compound	symmetry	case	theory	remark	result
ZnGeP2	I-42d	Al atom occupying a Ge lattice site (Al_Ge)	ML-r2SCAN with HSE06 band edges	further charges may be stable	(0/-) level relative to the valence band maximum 0.0 eV
Ca2SiO4	C2/m	(31-1) face	ML-r²SCAN	-	specific surface energy 0.8 J/m^2
rhombohedral Cs2O(10-14) deposited on cubic InP(100), lattice match 2	-	-	ML-r2SCAN+rVV10 with HSE06 band edges	-	valence band lineup (Cs2O measured from InP) 0.0 eV
Al10H10ClNO3	P21	-	ML-r2SCAN+rVV10	-	effective mass of holes 2.6 m₀